A fitted model's guesses for possibly hypothetical materials (not first-principles results)

Calculations on AlMn on amorphous Al2O3 with ML-r2SCAN meta-GGA (remark: a learned potential made the glass) yield an unrelaxed W_sep of 1.48 J m-2. With ML-r2SCAN meta-GGA, we obtain for BaCu2Sr2 in Fmmm a free-carrier plasma frequency of 2.57 eV. Calculations on non-crystalline La–Si–Sc–O–N (29 at.% La, 8.9 at.% Si, 2.4 at.% Sc, 49.6 at.% O and 10.2 at.% N) with ML-r2SCAN meta-GGA (remark: a learned potential made the glass) yield a formation energy per atom (ΔE_f) of -3.08 eV per atom. With ML-HSE06 with spin–orbit coupling, we obtain for In0.375Ga0.625As0.4375Sb0.5625/In0.625Al0.375As0.8125P0.1875 on InP(110) (remark: this method failed a lab check) an E_v(In0.375Ga0.625As0.4375Sb0.5625) - E_v(In0.625Al0.375As0.8125P0.1875) of 0.89 eV. With ML-r2SCAN meta-GGA, we obtain for lithium monoboride (LiB) in P2_1/m a G of 39.4 GPa. With ML-HSE06 on a learned potential's paths, we obtain for tellurium vacancy migration in ordered ZnSe0.25Te0.75 in P-43m (ion charge: -2, path: the easiest) an activation barrier for hopping of 1.66 eV. Calculations on a neutral missing cesium atom in CrCs3O6Sc in R-3c (at the Cs-rich extreme) with ML-r2SCAN+U yield an energy of formation of 3.68 eV. With ML-r2SCAN meta-GGA, we obtain for B2C6MoV9 in Cccm a G of 189 GPa. With an ML model of a learned potential, we obtain for non-crystalline GaSbTeSe (atomic ratio Ga:Sb:Te:Se = 7:15:58:20) a dens. of 5.61 g/cc. Calculations on AlBa6Mg in I4/mmm with ML-r2SCAN meta-GGA yield an estimated E_g of 0.00 eV. With ML-r2SCAN meta-GGA, we obtain for Si2Ag4Pd4Ru5Se5 in I4/mmm an estimated E_g of 0.00 eV. With ML-r2SCAN+rVV10, we obtain for a rhombohedral NaYS2 (0001)/tetragonal CsN3 (112) stack (remark: this method failed a lab check) an ideal work of separation (W_sep) of 0.59 J m-2.